We used a machine-learned model to estimate what the named method would give for every value below; these are not calculations or measurements. Some random noise has been added.

Within the ML-estimated HSE06 approximation, the neutral complex binding energy for a complex of one vanadium atom in place of a host Ge atom and As substituting for Ge at nearest-neighbour separation in Ge takes the value about 0.7 eV.
When a defect pair in zinc-blende InP with Cl substituting for P next to the Pd_i defect (remark: all defects neutral) is treated with ML-estimated HSE06, the pairwise binding energy is 0.4 eV.
Estimated work of separation (relaxed separated slabs minus the joined interface, per unit area, with the impurity on its preferred side) for MgB-ended MgB2(10-14) (aluminium diboride structure) covered first with 7.8 atoms of B per square nanometre and then with Bi(0001) (remark: not checked against measurements) (ML-estimated r2SCAN): 0.03 J/m2.
The predicted work of separation (relaxed, with the impurity staying on whichever surface gives the lower energy) for a film of Sn(100) on 4H-type SiC(11-20) with a sheet density of 1.0e15 S atoms per cm² at the interface (remark: not checked against measurements), using ML-estimated r2SCAN, is 0.0 J/m².
When HfN(110) (rock salt structure) covered first with 3.5 O atoms per square nanometre and then with Au(111) (remark: this method has passed no lab check, and failed one on pairs that react) is treated with ML-estimated r2SCAN+rVV10, the relaxed separation energy per unit area is 1.3 J/m².
System: a defect pair in germanium with Ba on the Ge sublattice next to the Co-on-Ge substitution; functional: ML-estimated HSE06; defect binding energy (pair and separate parts all uncharged, positive means bound): 1.5 eV.
The ML-estimated r2SCAN value of the segregation energy per atom (most stable interface position minus a position inside the semiconductor) for the Cr_i defect at the Nb6C5/Si(111) interface (remark: an idealized interface) is -2.1 eV.
If ML-estimated HSE06 is used for the nearest-neighbour configuration of an interstitial vanadium atom and the Nb-on-Ge substitution in SiGe, the resulting neutral binding energy (referenced to the two isolated neutral defects, positive if pairing is favoured) is 1.6 eV.
With ML-estimated r2SCAN+rVV10, the relaxed adhesion energy (work per area to split the interface, minimized over which surface keeps the impurity) for Al(111) deposited over F at a dose of 1.2e15 cm^-2 on N-ended antiperovskite-type Ti3AlN(001) (remark: this method has passed no lab check, and failed one on pairs that react) is about 1.0 J/m².
For the B interstitial and one Fe atom in an interstitial position on neighbouring sites in CdTe (remark: all defects neutral), the ML-estimated HSE06 defect-defect binding energy is 3.5 eV.
Question: For the 1NN complex of the Ru interstitial with interstitial Zr in SiGe (remark: all defects neutral), what is the defect-pair binding energy in ML-estimated HSE06? Answer: about 1.4 eV.
Question: For RuAl(110) on CrB-type TaB(111) with 9.8 atoms of F per square nanometre where the two meet (remark: not checked against measurements), what is the relaxed adhesion energy (work per area to split the interface, minimized over which surface keeps the impurity) in ML-estimated r2SCAN? Answer: 0.6 J/m2.
Question: For interstitial Nb at the interface of Si(111) with an overlayer of CaGe2 (remark: an idealized interface), what is the interfacial dopant segregation energy in ML-estimated r2SCAN? Answer: -0.7 eV.
The predicted binding energy (cost of moving the two defects far apart, all species neutral) for the Hf_i defect directly beside the vanadium interstitial in silicon, using ML-estimated HSE06, is 1.25 eV.
